Estimates from a network trained on simulations for materials that may not exist (not first-principles results)

| Formula | Symmetry | Theory | Surface energy [J/m²] |
|---|---|---|---|
| (011)-oriented ZnGa2TiO6 surface | Imm2 | ML-r2SCAN+rVV10 | 1.31 |
| (12-30)-oriented RbW3Te3 surface | P63/m | ML-r2SCAN+rVV10 | 0.32 |